A fitted model's guesses for possibly hypothetical materials:

When Ag2Mg[B6O7(OH)6]2·2H2O in P-1 is calculated with ML-r2SCAN+rVV10, the shear elastic modulus is 15.6 GPa. When BeIn2S4 in Fd-3m is calculated with ML-HSE06, the high-frequency dielectric constant ε∞ is 6.43. We ran ML-HSE06 on In3Ag3SeS2O12 in P-1 and found that its estimated band gap Eg is 3.08 eV. When LaMg(110) (Pm-3m) covered by CaS(100) (Fm-3m) is calculated with ML-r2SCAN+rVV10 (remark: this method failed a lab check), the work of interfacial separation is 0.87 J/m2. We ran ML-HSEsol on Ba3Bi2 in Pnma (remark: without LO-TO splitting) and found that its highest-frequency Γ mode without LO–TO splitting is 117 1/cm. When the (100) BeSn2Te4 surface in Fd-3m is calculated with an ML model of the study of adsorption in HSE06+D4 (starting from r2SCAN's structures), the E_ads(H) from HSE06+D4 is 0.04 eV. We ran ML-HSE06 on the (1-10) PdSbF5 surface in P-1 (from the bulk band edges) and found that its VBM depth below vacuum is 7.74 eV. When MoSe2(0001) (P63/mmc) covered by ErAs(100) (Fm-3m), fit 2 is calculated with ML-r2SCAN+rVV10 (remark: this method failed a lab check), the work of interfacial separation is 0.43 J/m2. We ran ML-r2SCAN on a crystalline HfMo gate on a-ZrO2 (remark: a learned potential made the glass) and found that its unrelaxed work of separation is 4.16 J/m2. When amorphous As50S32Te18 is calculated with ML-r2SCAN with HSE06's shift (remark: a learned potential made the glass; this method failed a lab check), the estimated Tauc gap energy ET is 1.14 eV. When the CaPb3–GaAs(001) interface is calculated with ML-r2SCAN with HSE06 band edges (remark: this method failed a lab check), the electron Schottky barrier is 0.42 eV. When the In0.125Ga0.875As0.1875Sb0.8125–InPSb (Sb fraction 0.5) heterointerface grown on In0.625Al0.375As(001) is calculated with ML-HSE06 + SOC (remark: this method failed a lab check), the VBM of the first layer relative to the second layer is 0.24 eV. We ran ML-r2SCAN on La2ScAl10Ni3Ag2 in R3 and found that its unscreened plasma frequency is 3.10 eV. We ran an ML model of a dielectric-dependent hybrid + SOC on β-Al1.25In0.25Ga0.5O3/β-Al0.75In0.25GaO3 on β-Al1.5Ga0.5O3(−201) (remark: this method failed a lab check) and found that its CBM of the second layer relative to the first layer is -0.25 eV. We ran an ML model of a dielectric-dependent hybrid + SOC on the KNbO3–Ba0.5Ca0.5Zr0.25Hf0.75O3 heterointerface grown on Ba0.5Pb0.5HfO3(001) (remark: this method failed a lab check) and found that its VBM of the first layer relative to the second layer is 0.76 eV. We ran ML-r2SCAN on Sr2Zn2B2Ru3Pt3 in Cmm2 and found that its electrical resistivity at 300 K is 35.8 μΩ·cm. When a Ti5Si3(10-10) (P63/mcm) contact on ScAlN2(100) (Pmc21) [wurtzite (11-20)], fit 4 is calculated with ML-r2SCAN+rVV10 with HSE06 band edges (remark: this method failed a lab check), the electron Schottky barrier is 1.42 eV. When the (001) surface of In4Cu3MoO12 in P21/m (from the bulk band edges) is calculated with ML-HSE06, the VBM depth below vacuum is 7.84 eV. We ran ML-r2SCAN+rVV10 on amorphous SiO2-Ga2O3-ZnO (19 mol% Ga2O3 and 17.9 mol% ZnO, balance SiO2) (remark: a learned potential made the glass) and found that its Young's modulus E is 70 GPa. When amorphous Ga77In12Zn11 oxide is calculated with ML-r2SCAN (remark: a learned potential made the glass), the static dielectric constant is 12.0. When one indium and one palladium atom with their lattice sites swapped in BaLa2In2NiPd2 in R-3m (charge: 0) is calculated with ML-r2SCAN, the E_f (close antisite pair) is 0.64 eV. We ran ML-r2SCAN with HSE06's shift on amorphous Si0.51Ti0.49O1.26N0.49 (remark: a learned potential made the glass; this method failed a lab check) and found that its estimated Tauc gap energy ET is 3.54 eV. When Ru(0001)/Ga2O3(11−20) (corundum type) is calculated with ML-r2SCAN+rVV10 with HSE06 band edges, the electron Schottky barrier is 1.08 eV. We ran ML-r2SCAN on Ra2PrSbO6 in Fm-3m and found that its heat of formation is -2.79 eV per atom.